# Neural-network predictions for known or invented materials (not calculations)

Crystal, Symmetry, Method, Remark, Result
"InGaAs (In content 43.75%)/AlSb, coherently strained to (110)-oriented CdTe", -, ML-HSE06 + SOC, this method failed a lab check, ΔEv (In0.4375Ga0.5625As relative to AlSb) 0.12 eV
PdS3Y4, No. 65, ML-DFT (r2SCAN), -, predicted band gap Eg 0.00 eV
AgBa4Pd, No. 15, ML-DFT (r2SCAN), -, ΔEf -0.28 eV per atom
SrW2O7, Cmc21, ML-DFT (r2SCAN), -, low-frequency dielectric constant 59.4